1. ZnCuO2 [I-42d]: ML-r2SCAN+rVV10 R at λ = 550 nm 12.6 %
2. MoMg5 [C2/m]: ML-r²SCAN R at λ = 550 nm 60.0 %
3. Au4CaAs [F-43m]: ML-r²SCAN R at λ = 550 nm 53.0 %
4. Rh2Sr2Sb [C2/c]: ML-r²SCAN R at λ = 550 nm 51.4 %